ML estimates for known or invented materials (not calculations):

WRhCa$_2$ (R3m, rhombohedral)
functional: ML-r2SCAN+rVV10
bulk modulus B: 41.6 GPa